Estimates, from a fitted model

For each compound: ML-estimated dielectric constant; ML-estimated bulk modulus [GPa]
Al2 Mo1 O6 | 18 206
Ca1 Cu3 Ir4 S12 | 14 110
Br2 Mn1 O6 | 7.3 21.5
molybdenum(II) bromide (MoBr₂) | 6.3 14.6
Au4 Mg3 O18 Sr9 | 11 113
Ba5TaV3O15 | 13 63
CsDyO2 | 16 86
Nd12 O20 Pb1 | 22 133
Hf1 N2 Zn1 | 32 187
Sr2NdNbO6 | 31 131
Ba2 Nd1 O6 Ta1 | 39 139
Mn1 O3 Pb1 | 69 91
SrGe0.95Si0.05O3 | 16 156
Ca2VO4 | 36 145
As2 K1 Mo1 O9 Rb1 | 10 34.2
Cr₀.₅NiFe₁.₅S₄ | 16 84
Ca₂Ni₀.₁Mg₀.₉Si₂O₇ | 11 103
LiMg4As3O12 | 8 102
Pnma Ca0.85Sr0.15MnO3 | 38 178
F8 Ni2 Si1 | 4.7 61
I-4 RbGeBO4 | 6.1 66
Ta3Co2Rh3O15 | 16 189
Bi2 Fe2 O9 Y2 | 23 101
YbYO3 | 19 153
O4 Ru1 W1 | 23 235
Sr0.9Bi0.1Zn0.04Ti0.96O3 | 300 161
O3 Sm1 Y1 (Pnma) | 22 150
As8 Cu3 S17 | 12 20.1
Bi1 Cl4 Rb1 | 13 15.6
Bi4 Nb2 O11 | 65 72
Mg₀.₁₈Zn₀.₈₂O | 7.7 136
Sr2CaPd3O6 | 12 106